Estimates, from a fitted model

# ML-estimated band gap [eV]; ML-estimated bulk modulus [GPa]; ML-estimated rigidity [GPa]
CsCd4Ga5Te11.99S0.01, 1.67, 25.2, 14.2
CsNdPdO3 (C2/m), 1.55, 78, 40.4
Fe3In8Sb4S21, 1.16, 43.6, 21.6
TiCO4, 3.49, 55, 34.1
Sn0.3Ge0.7Se, 1.00, 35.2, 16.7
WFe2CaO6, 1.40, 144, 58
PbTaCsS4, 1.82, 22.8, 12.7
RbTa0.95Nb0.05Se2O7, 4.34, 30.2, 23.5
Li0.5Na1.5GeWO6, 3.91, 77, 38.4
GaV3AlErO12, 3.11, 132, 54
IrNbGd2O6, 1.76, 180, 69
TbV2BO8, 3.24, 120, 47.8
Sn0.39Ca0.61Se, 1.53, 46.8, 27.5
AsS0.8O0.2, 2.20, 12.9, 8.4
Pb2NiFeBrO5, 1.91, 64, 26.4
Pd2Hg0.75Cd0.25I4, 1.53, 21.4, 8.4
Hg2SnCrNaSe6, 1.27, 33.7, 14.7
Ge0.1Sr0.9S, 3.42, 55, 32.8
Al0.37Mn0.63N, 1.65, 173, 104
Gd0.49Ga0.51CuO2, 2.75, 141, 44.9
Cs2Br6Se, 2.19, 14.1, 7.1
GaTl2BTe4, 1.00, 24.4, 13.0
K2Cu2GeBi2Se7, 0.95, 29.9, 15.0
CaCuSO, 1.59, 65, 29.3